Estimates, from a fitted model

compound | ML-estimated thermal conductivity [W/(m K)]
Co3S4Sb: 3.4
CrIn12S10: 1.1
ZnSe0.9O0.1: 4.6
Na1.2Ca0.8BaCoP2O8: 2.1
LiLaTe2: 1.3
Y0.99Zr0.01PdSb: 2.2
Fe(InTe2)2: 1.7
BeAl1.97Cr0.03O4: 27
ScBr3: 1.7
Ba2LuGaO5: 2.0
Li4Zr2Ga2O9: 4.0
Sr3Zr2Se7: 0.9
Re3As4 (C2/m): 10
B1.97C0.03Mg: 100
SmSi2Cu: 22
Zr0.4Ti0.6CoSb: 13